Machine-learning estimates, not calculations

ML-predicted r²SCAN+rVV10 gives a LaOS (110) (Cmce)/MoTe2 (0001) (P63/mmc) junction an ideal work of separation (W_sep) of 0.4 J/m².
ML-predicted r²SCAN+rVV10 gives a CoGe2 (111) (Cmce)/BaSrTi2O6 (110) (I4mm) [perovskite (100)] junction (remark: this method failed a lab check: work of separation) an ideal work of separation (W_sep) of 1.4 J/m².
ML-predicted r²SCAN+rVV10 predicts that an ErAs (100) (Fm-3m)/TiW (111) (Fd-3m) [bcc (111)] junction has an ideal work of separation (W_sep) of 2.5 J/m².
ML-predicted r²SCAN+rVV10 gives a La (111) (Fm-3m)/TaRu (101) (P4/mmm) junction an ideal work of separation (W_sep) of 3 J/m².
ML-predicted r²SCAN+rVV10 predicts that a La2BiO2 (101) (I4/mmm)/OsAs2 (010) (Pnnm) junction (remark: this method failed a lab check: work of separation) has an ideal work of separation (W_sep) of 1.3 J/m².
ML-predicted r²SCAN+rVV10 predicts that an YAg (110) (Pm-3m)/Ba3GeO (010) (Pnma) junction (remark: this method failed a lab check: work of separation) has an ideal work of separation (W_sep) of 1 J/m².
ML-predicted r²SCAN+rVV10 predicts that a Co2AlSi2 (0001) (P-3m1)/YbIn (111) (Pm-3m) junction has an ideal work of separation (W_sep) of 2.5 J/m².
ML-predicted r²SCAN+rVV10 gives a PtF4 (100) (Fdd2)/AlPO4 (0001) (P3121) junction an ideal work of separation (W_sep) of 1.1 J/m².
ML-predicted r²SCAN+rVV10 predicts that a Nb2Se (001) (C2/m)/Pd7Se4 (010) (P21212) junction has an ideal work of separation (W_sep) of 1.7 J/m².
ML-predicted r²SCAN+rVV10 gives Im-3m Na(110) on I4/mcm Mo2B(101) an ideal work of separation (W_sep) of 1.4 J/m².
ML-predicted r²SCAN+rVV10 predicts that P63mc AlN(10-10) on F-43m BeS(100) has an ideal work of separation (W_sep) of 2 J/m².
ML-predicted r²SCAN+rVV10 gives a Th (100) (Fm-3m)/Y2C (0001) (R-3m) junction an ideal work of separation (W_sep) of 1.8 J/m².
ML-predicted r²SCAN+rVV10 gives Pnma CoB(110) on P4mm PbTiO3(100) (remark: this method failed a lab check: work of separation) an ideal work of separation (W_sep) of 1.9 J/m².
ML-predicted r²SCAN+rVV10 gives a NbAs2 (001) (C2/m)/Hf2S (0001) (P63/mmc) junction an ideal work of separation (W_sep) of 4 J/m².
ML-predicted r²SCAN+rVV10 gives a BiTi8O7 (010) (Cmmm)/YB6 (110) (Pm-3m) junction an ideal work of separation (W_sep) of 2.5 J/m².
ML-predicted r²SCAN+rVV10 gives R-3m KLaO2(10-14) on R-3m KSmS2(10-14) an ideal work of separation (W_sep) of 0.6 J/m².
ML-predicted r²SCAN+rVV10 gives a Ga2AsP (001) (P-4m2) [zincblende (100)]/LaN (100) (Fm-3m) junction an ideal work of separation (W_sep) of 1.8 J/m².
ML-predicted r²SCAN+rVV10 predicts that a ZrMo2 (111) (Fd-3m)/Mo2GaC (0001) (P63/mmc) junction has an ideal work of separation (W_sep) of 6.3 J/m².
ML-predicted r²SCAN+rVV10 predicts that an YB2 (11-20) (P6/mmm)/BaB2Se6 (001) (Cmce) junction (remark: this method failed a lab check: work of separation) has an ideal work of separation (W_sep) of 2 J/m².
ML-predicted r²SCAN+rVV10 gives a Cu2WS4 (001) (I-42m)/SrBi2Ta2O9 (100) (Cmc21) junction an ideal work of separation (W_sep) of 0.3 J/m².
ML-predicted r²SCAN+rVV10 predicts that a ScNi2 (111) (Fd-3m)/AcH2 (111) (Fm-3m) junction has an ideal work of separation (W_sep) of 2.3 J/m².
ML-predicted r²SCAN+rVV10 predicts that an YbIn (100) (Pm-3m)/PtSn (10-10) (P63/mmc) junction has an ideal work of separation (W_sep) of 2 J/m².
ML-predicted r²SCAN+rVV10 gives a Nb3Pt (111) (Pm-3n)/Co2Al9 (101) (P21/c) junction an ideal work of separation (W_sep) of 4.3 J/m².
ML-predicted r²SCAN+rVV10 predicts that an InSb (110) (F-43m)/ZrSe2 (0001) (P-3m1) junction has an ideal work of separation (W_sep) of 0.2 J/m².